Rough figures, taken from calculations and perturbed at random.

Approximate HSE06+SOC | AlN/Al0.875Ga0.125N on AlN(10−10) | conduction band offset of Al0.875Ga0.125N with respect to AlN | -0.46 eV
The short answer is that the approximate PBE0 binding energy of the complex (> 0 is attractive) for Ge_Al^{-1} + Hf_Al^{+1} → (Ge_Al-Hf_Al)^{0} for the Hf_Al-Ge_Al associate in sapphire (alumina) is about 1.10 eV.
Based on approximate r2SCAN, the energy on the substitutional site in the interior of Si relative to the main interface site for the Br interstitial at the interface between Ge and the Si(110) substrate (incorporated dose: 1.59x10^14 at/cm2) (remark: another sort of site lies lower) is estimated at about 0.19 eV.
In approximate HSE06+SOC, the conduction band offset of GaAs0.1875Sb0.8125 with respect to AlAs0.4375Sb0.5625 associated with an AlAsSb (Sb content 56.25%)/GaAsSb (Sb content 81.25%) heterostructure grown on InP(001) is about 0.0 eV.
Using approximate r2SCAN, we find that the binding energy of the complex (> 0 is attractive) for Si_Zr^{0} + Sr_Zr^{-2} → (Si_Zr-Sr_Zr)^{-2} for the Sr_Zr-Si_Zr associate in monoclinic zirconia (No. 14) is about 0.89 eV.
Within approximate r2SCAN, the band offset shift (AlAs − GaAs) for P replacing As at the interface between AlAs and the GaAs(001) substrate (incorporated dose: 1.56x10^14 at/cm2) comes to 0.01 eV.
For the impurity energy difference (In0.5Al0.5As bulk minus In0.5Ga0.5As bulk) for Se replacing As at the interface between In0.5Al0.5As and the In0.5Ga0.5As(001) substrate (incorporated dose: 1.44x10^14 at/cm2), the approximate HSE06 value is about 0.09 eV.
The approximate HSE06 functional places the migration barrier along [0 0 1] for diffusion of interstitial Cr in β-silicon nitride (charge state +1, unpaired electrons: 5) at about 0.37 eV.
Note that the approximate r2SCAN segregation energy at the most favorable site for the Ir host with Te solute at T = 450 K is -1.9 eV.
The approximate HSE06 value of the (+1/0) thermodynamic transition level above the valence band edge for Sr on Hf's site next to Ti on Hf's site in HfZrO4 (Pc, an ordered alloy) (remark: the host may rearrange around Sr_Hf–Ti_Hf(+1); a lower state of Sr_Hf–Ti_Hf(+1) may be missing; the host may rearrange around Sr_Hf–Ti_Hf(0)) is about 0.5 eV.
The highest TS energy among impurity hops obtained with approximate HSE06 for vacancy-mediated N diffusion on the O sublattice in wurtzite beryllium oxide (charge state -1) (remark: At the highest saddle the closed shell isn't the lowest electronic state) is about 5.26 eV.
As for N on O's site next to Sc on Zr's site in monoclinic ZrO2 (P21/c), the energy of the lowest-lying structure found with net charge -2 and pair distance 4.94 Å, referenced to the closest pair with approximate r2SCAN comes out at -0.19 eV.
For a system consisting of the N_O-Ca_Hf associate in m-hafnium oxide, the approximate r2SCAN (0/-2) thermodynamic transition level above the valence band edge is 2.06 eV.
